Estimated by a model fitted to DFT

With ML-estimated r2SCAN+rVV10, we obtain for Fm-3m CaF2(111) on Pnma SrCO3(100) a work of separation W_sep of 0.54 J/m².
With ML-estimated r2SCAN+rVV10, we obtain for GeSb2Te4(0001) covered by Nb3Ge(100) (remark: this method failed a lab check: work of separation) a work of separation W_sep of 2.27 J/m².
Calculations on I4/mmm BaO2(110) on F-43m CdSe(111)A with ML-estimated r2SCAN+rVV10 yield a work of separation W_sep of 0.5 J/m².
Calculations on MgH2(101) covered by Be(0001) with ML-estimated r2SCAN+rVV10 (remark: this method failed a lab check: work of separation) yield a work of separation W_sep of 1.11 J/m².